Properties predicted by machine learning for real and hypothetical materials (not calculations):

crystal	space group	system	functional	result
Ir₂Pt	P-3m1, no. 164	(0001) slab	ML-BEEF-vdW, on RPBE's structures	ΔE_ads of O* (DFT, BEEF-vdW) 1.2 eV
Pd₃Si₂	P-3m1, no. 164	(0001) slab	ML-RPBE	Ead of N using RPBE 1.1 eV
HfZr3Sn2	P-4m2	(112) surface	ML-RPBE	Ead of O using RPBE -2.9 eV
Na₂BiSbS₄	P-1, no. 2	(01-1) slab	ML-RPBE	Ead of H using RPBE 0.8 eV
Sc₂O₃	C2/m, no. 12	(100) slab	ML-RPBE	Ead of N using RPBE 2.7 eV
Ba₄Au₃	I-43d, no. 220	(111) slab	ML-RPBE	Ead of H using RPBE -0.4 eV
YPd₃Pt₃Au₃	P-1, no. 2	(10-1) slab	ML-r2SCAN meta-GGA	H adsorption energy (r2SCAN) -0.7 eV
ScW	P4/nmm, no. 129	(001) slab	ML-RPBE	Ead of H using RPBE -0.6 eV
Al₃NiRh₃	Cmcm, no. 63	(113) slab	ML-r2SCAN meta-GGA	O adsorption energy (r2SCAN) -0.8 eV
Rh2Hf5	C2/c	(20-1) surface	ML-RPBE	Ead of H using RPBE -0.9 eV
BaY4S6	Cmcm	(001) surface	an ML model of the study of adsorption in HSE06 (starting from r2SCAN+rVV10's structures)	sulfur adsorption energy calculated with the HSE06 hybrid functional -1.5 eV
HfPt₆Ag	R3m, no. 160	(11-20) slab	an ML model of the study of adsorption in HSE06+D4 (starting from r2SCAN's structures)	adsorption energy E_ads of CO calculated using HSE06 with the D4 dispersion correction -2.2 eV
CaLaGaGeTe₂	R-3m, no. 166	(10-14) slab	an ML model of the study of adsorption in HSE06 (starting from r2SCAN's structures)	hydrogen adsorption energy calculated with the HSE06 hybrid functional -0.1 eV
ThScSn	P6₃/mmc, no. 194	(10-10) slab	ML-RPBE	Ead of H using RPBE -0.9 eV
Ba4PtGa3	Pmm2	(012) surface	ML-r2SCAN meta-GGA	H adsorption energy (r2SCAN) -0.7 eV
SrAl₂Sn₂	P2₁/m, no. 11	(10-2) slab	ML-RPBE	Ead of S using RPBE -1.5 eV
Pa₂Cu₃Si₃	C2/m, no. 12	(10-2) slab	ML-RPBE	Ead of N using RPBE -1.6 eV
Ta₃Ir₃N	Fd-3m, no. 227	(111) slab	ML-r2SCAN meta-GGA	H adsorption energy (r2SCAN) -1.0 eV
ScHfGa₄	Immm, no. 71	(001) slab	ML-RPBE	Ead of H using RPBE 0.0 eV
Y₃MgAl	P4₂nm, no. 102	(110) slab	an ML model of the study of adsorption in HSE06 (starting from r2SCAN's structures)	sulfur adsorption energy calculated with the HSE06 hybrid functional -3.7 eV
DyLa₂	P4/nmm, no. 129	(001) slab	an ML model of the study of adsorption in HSE06+D4 (starting from r2SCAN's structures)	adsorption energy E_ads of H₂O calculated using HSE06 with the D4 dispersion correction -0.9 eV
Rb₆C₃₂Te₉	Pmm2, no. 25	(001) slab	an ML model of the study of adsorption in HSE06+D4 (starting from r2SCAN's structures)	E_ads(H) from HSE06+D4 0.3 eV
LaY2Pt	Pnma	(013) surface	ML-RPBE	Ead of O using RPBE -3.5 eV
InScTe₃	Cc, no. 9	(110) slab	ML-RPBE	Ead of O using RPBE 0.3 eV
BeS	F-43m, no. 216	(110) slab	ML-BEEF-vdW, on RPBE's structures	ΔE_ads of O* (DFT, BEEF-vdW) 1.3 eV
K₂AsHF₆	P1, no. 1	(021) slab	ML-r2SCAN meta-GGA	adsorption energy of H₂O calculated with the r²SCAN functional -0.8 eV
inverse perovskite Dy₃InN	-	(110) slab	ML-RPBE	Ead of N using RPBE -1.6 eV
CePuO₄	R-3m, no. 166	(10-14) slab	ML-RPBE	RPBE-calculated adsorption energy E_ads for NH₂ 0.8 eV
W₅GaSi₁₂	P2/m, no. 10	(31-1) slab	ML-RPBE	Ead of N using RPBE -0.7 eV
TcAlGe	I4/mmm, no. 139	(001) slab	ML-RPBE	Ead of N using RPBE 0.3 eV
ZrTa2	Cmmm	(010) surface	ML-r2SCAN meta-GGA	H adsorption energy (r2SCAN) -1.1 eV
Mg₄Pd₇Pt	P-1, no. 2	(01-1) slab	ML-RPBE	RPBE-calculated adsorption energy E_ads for CO -1.6 eV